Estimates for ideal, clean interfaces

Calculations on NbB₂(101̄1) on a Mg₃NF₃(100) substrate with surrogate r2SCAN+rVV10 (remark: this method failed a lab check: work of separation) yield a separation work of 1.09 J m⁻².